Estimates, from a fitted model

Columns: ML-estimated bulk modulus [gigapascals]; ML-estimated Young's modulus [GPa]; ML-estimated Debye temperature [K]; ML-estimated melting point T_m [kelvin]
Tb₂BaTe₂S₆ 43, 60, 233, 1310
Ag₃B₃P₄O₁₆ 80, 95, 436, 1083
Fe₂K₃I₉ (P6₃/mmc) 13, 15.9, 115, 705
Ag2PtS2 73, 45.0, 162, 1057
S₃Sb₇ 40, 50.0, 210, 833
Sc₃Se 72, 107, 357, 2002
Mg₀.₉₉Ga₀.₀₁CdO₃ 130, 148, 458, 1413
Nb₇C₃ 240, 285, 474, 2660
K4Ta2Ti4Fe2O17 100, 124, 414, 1566
Y₀.₂₆Zr₀.₇₄Fe₂ 130, 164, 400, 1730
SrIn8Fe4 72, 99, 250, 1112
CuS₂I 31, 36.8, 198, 664
CrCo₂B₂ 280, 392, 693, 1809
CoCsS₂ 29, 36.4, 204, 1181
Zn₀.₉₃Cd₀.₀₇Se (F-43m) 62, 72, 266, 1637
Li₀.₃₄Co₀.₆₆O 150, 192, 543, 1591
CdAlO₂ 140, 155, 428, 1750
CO₃ 7.4, 14.3, 226, 197
ErNO₃ (Pnma) 80, 86, 340, 1097
Sm1.002Fe0.0029Nd0.0002HO2 100, 113, 371, 1550
Ni₂TcSmB₂ 190, 246, 473, 1729
SmMnO₁.₈Se₁.₂ 80, 94, 271, 1619
Mn₅As₄ (Pnma) 59, 101, 300, 1205
Sn₂MoLa 80, 97, 212, 1608
HfRhSb 150, 179, 297, 2031
In₄I₃Cl₉ 15, 19.7, 143, 608
Bi₀.₂P₀.₈ 43, 67, 250, 968
Mo₃Cu₂O₈ 190, 186, 466, 1439
BaNiSb 54, 61, 204, 1335
Zn3B2As2I6O26 39, 54, 279, 816
KTa3CSN6 100, 116, 313, 1685
Cr₄ZrGe₂O₁₀ 150, 204, 535, 1775